Estimates for ideal, clean interfaces

Q: What does ML-r2SCAN+rVV10 give for an orthorhombic BaCeO3 (001)/cubic AlSb (110) stack?
A: The interface separation energy is 1.61 J/m2.